Surrogate-model predictions

Formula & Space group & Case & Method & Remark & Result \\
\hline
β-Ga2O3 & - & interstitial O in the first coordination shell of Nb occupying one Ga site & surrogate HSE06 & shallow levels aren't counted & (+2/0) level measured from the valence band maximum 2.14 eV \\
silicon & - & nearest-neighbor pair of a Li_i interstitial and substitutional P on the Si sublattice & surrogate HSE06 & shallow levels aren't counted & E(+2/0) − E_VBM 0.87 eV \\
zircon-type ZrSiO4 & - & nearest-neighbor pair of Nb replacing a Zr atom and a Cu_Si substitution & surrogate HSE06 & shallow levels aren't counted & transition level below conduction band (+2/+1) 6.43 eV \\
diamond & - & nearest-neighbor pair of Co in place of one C atom and substitutional As on the C sublattice & surrogate HSE06 & shallow levels aren't counted & +1/0 level relative to the VBM 1.81 eV \\
4H-silicon carbide & - & interstitial vanadium diffusion, singly positive & ML-estimated r²SCAN & - & migration barrier 3.11 eV \\
monoclinic HfO2 & - & Mo on Hf's site next to Nb on Hf's site & ML-HSE06 & - & binding energy with the Fermi level at mid-gap -0.16 eV \\
bulk 2H-MoS2 & - & nearest-neighbor pair of a C atom occupying a S site and Al in place of one Mo atom & estimated HSE06 & - & binding energy (positive if they attract) (Al_Mo(-2) + C_S(-1) → Al_Mo–C_S(-3)) -0.17 eV \\
SnO & - & interstitially diffusing Mn in the 0 charge state, tetragonal & estimated r2SCAN & - & energy barrier for diffusion (excluding formation) 0.62 eV \\
corundum (Al2O3) & - & B on the Al sublattice paired with a single Mo atom replacing Al at nearest-neighbour distance & ML-predicted HSE06 & shallow levels aren't counted & transition level below conduction band (-2/-3) 0.58 eV \\
Si2N2O & Cmc21 & extra, interstitial nickel atom beside a vacancy on the nitrogen site & ML-predicted HSE06 & - & binding energy (positive if they attract) (Fermi level at mid-gap) 2.21 eV \\
rhombohedral LaAlO3 & R-3c & Cu interstitial and Ca on the La sublattice side by side & ML-estimated HSE06 & - & binding energy associated with Ca_La(-1) + Cu_i(+3) → Ca_La–Cu_i(+2) 1 eV \\
tetragonal SrTiO3 & - & nearest-neighbour pair of La at a site normally held by Ti and Fe occupying one Ti site & ML-HSE06 & - & energy lowering upon pairing, Fe_Ti(-1) + La_Ti(-1) → Fe_Ti–La_Ti(-2) -0.08 eV \\
HfZrO4 & Pc & first-neighbour pair formed by P at a site normally held by Zr and one Fe atom in an interstitial position, an ordered alloy & estimated HSE06 & - & binding energy of the complex formed via P_Zr(+1) + Fe_i(+4) → P_Zr–Fe_i(+5) 0.78 eV \\
ZrO2 & - & mobile interstitial Fe in charge state +2, monoclinic & estimated r2SCAN & - & rate-limiting migration barrier 3.3 eV \\
SiGe, ordered as zinc blende (the real alloy is random) & - & single Na interstitial directly beside one P atom in place of a host Si atom & ML-HSE06 & - & binding energy (positive if they attract) (between neutral defects) 0.18 eV \\
wurtzite AlN & - & first-neighbour pair formed by La occupying one Al site and a vacancy on the N sublattice & surrogate HSE06 & - & binding energy (positive if they attract) (La_Al(0) + v_N(-1) → La_Al–v_N(-1)) 2.11 eV \\